compound & space group & system & theory & remark & ionization potential [eV] \\
\hline
Mg$_{2}$SBr$_{2}$ (0001) & P-3m1 & - & ML-r2SCAN+rVV10 & - & 7.10 \\
WOF$_{6}$ (010) & Cm & - & ML-r2SCAN+U+rVV10 & - & 9.45 \\
RbCaLaAl4P6O24 & P-1 & (010) surface & ML-DFT-r2SCAN & - & 7.00 \\
Tl$_{3}$BiSb$_{2}$Te$_{2}$Se$_{4}$ (20-1) & C2/m & - & ML-DFT-r2SCAN & - & 4.57 \\
ZrSi$_{26}$C$_{27}$ (110) & F-43m & - & ML-DFT-r2SCAN & - & 5.50 \\
Dy$_{3}$CoGaS$_{7}$ (20-21) & P6$_{3}$ & - & ML-DFT-r2SCAN & 4f levels left out & 5.45 \\
ZrNbN$_{3}$ (11-20) & R3c & - & ML-DFT-r2SCAN & - & 5.91 \\
Ca$_{4}$Zr$_{3}$Se$_{10}$ (001) & Pbca & - & ML-DFT-r2SCAN & - & 5.19 \\